Approximate values from a learned model for materials that may not exist

compound; symmetry; system; functional; remark; result
cubic SrTiO₃(110)/cubic Ge(110) heterostructure; -; -; ML-r2SCAN+rVV10 with HSE06 band edges; -; band offset VBM(SrTiO₃) − VBM(Ge) -3.5 eV
amorphous SiO2/HfO2 with an oxide layer of 75% Be and 25% Te; -; -; ML-r2SCAN meta-GGA; "a learned potential made the glass; this method failed a lab check; the HfO2 is largely crystalline"; change in threshold voltage -0.11 V
Mg2SiO4; Fd-3m; -; ML-HSE06 hybrid DFT; -; static dielectric constant 8
FeNi3Pd3Au; P4/mmm; -; ML-r2SCAN meta-GGA; -; formation energy -0.1 eV per atom
amorphous Ta0.9Dy0.1O2.4 on 4H-SiC; -; -; ML-r2SCAN with hybrid band edges; "a learned potential made the glass; this method failed a lab check; 4f levels left out"; conduction band offset (CBO, Ta₀.₉Dy₀.₁O₂.₄ relative to 4H-SiC) 0.3 eV
bismuth iridium fluoride (BiIrF₈); P2₁/m; (101̄) surface plane, from the bulk band edges; ML-r2SCAN meta-GGA; -; valence band maximum below the vacuum level 8.2 eV
a-Te₀.₆₄As₀.₁₉Si₀.₁₇; -; -; ML-r2SCAN+rVV10; a learned potential made the glass; Young's modulus of elasticity 18 GPa
elemental phosphorus; Cmce; S_P center, optimal growth conditions for forming the defect; ML-r2SCAN+rVV10 with HSE06 band edges; further charges may be stable; defect formation enthalpy with the Fermi energy at midgap 1.4 eV